ML estimates for real and hypothetical materials (not first-principles results)

With ML-r2SCAN+rVV10, we obtain for 87.6SnO<sub>2</sub>·4.9Al<sub>2</sub>O<sub>3</sub>·3.2In<sub>2</sub>O<sub>3</sub>·4.3ZnO glass (remark: a learned potential made the glass) a formation energy of -1.8 eV/atom.
With ML-hybrid DFT (HSE06), we obtain for a Sr-on-Sn antisite (SrSn) in SrAl<sub>2</sub>CdAg<sub>2</sub>SnSe<sub>8</sub> (No. 1) (remark: further charges may be stable) a transition level above valence band (0/-1) of 0.4 eV.
Calculations on Y<sub>2</sub>Ge<sub>2</sub>O<sub>7</sub> (No. 1) with ML-r2SCAN and HSE06 yield a static dielectric constant of 12.
Calculations on LaTiNbO<sub>6</sub> (No. 143) with ML-hybrid DFT (HSE06) yield an estimated band gap of 5.2 eV.
Calculations on a Mn atom occupying a Se lattice site (MnSe) in Cs<sub>2</sub>HgSiSe<sub>4</sub> (No. 70) with an ML model of the study of a defect (r2SCAN+rVV10, against HSE06's band edges) (remark: further charges may be stable) yield a defect's formation energy in mid-gap, under the growth that favours it of 2.2 eV.
Calculations on the a-SiO<sub>2</sub>/a-HfO<sub>2</sub> interface with Ti–In oxide interlayer (cation ratio 75:25) with ML-DFT (r2SCAN) (remark: a learned potential made the glass; this method failed a lab check; the HfO2 is largely crystalline) yield a threshold shift of -0.09 V.
Calculations on (TiO<sub>2</sub>)<sub>0.57</sub>(ZrO<sub>2</sub>)<sub>0.43</sub> glass with ML-DFT (r2SCAN) (remark: a learned potential made the glass) yield a static dielectric constant of 27.
Calculations on the delafossite PtCoO<sub>2</sub>(0001)/tetragonal barium calcium tungstate (112) contact with ML-r2SCAN+rVV10 with HSE06 band edges (remark: this method failed a lab check) yield an electron barrier of 1.2 eV.
With ML-DFT (r2SCAN), we obtain for Ta<sub>2</sub>MnNbP<sub>2</sub> (No. 47) a phonon-limited resistivity at 300 K of 53 μΩ cm.
With ML-r2SCAN+rVV10 with HSE06 band edges, we obtain for Pd(001) on AlN(10−10) (wurtzite structure) an electron barrier of 3.6 eV.
Calculations on Ca<sub>3</sub>GaN<sub>4</sub> (No. 62) with ML-DFT (r2SCAN) yield a plasma frequency of 1.4 eV.
Calculations on a H interstitial (H<sub>i</sub>) in Ag<sub>6</sub>Zn<sub>3</sub>Sn<sub>3</sub>Se<sub>4</sub>S<sub>8</sub> (No. 8) with ML-r2SCAN with HSE06 band edges (remark: further charges may be stable) yield a transition level above valence band (+1/0) of 1.1 eV.
Calculations on the (201) surface of Sr3Mg2Pd4 (C2/m) with ML-DFT (r2SCAN) yield a surface energy of 0.7 J/m2.
Calculations on Zr5Ru4Cu (P4/mmm) with ML-DFT (r2SCAN) yield a plasma frequency of 3.7 eV.
With ML-DFT (r2SCAN), we obtain for NiPd<sub>2</sub>Pt<sub>2</sub> (No. 139) a bulk modulus of 216 GPa.
With ML-DFT (r2SCAN), we obtain for LiMgAgAl(001) surface (No. 119) a surface energy of 1.0 J/m2.